At the ML-r2SCAN+rVV10 with HSE06 band edges level, monolayer InSe on Pb(100) (remark: this method failed a lab check) shows a φ_Bn of 0.1 eV.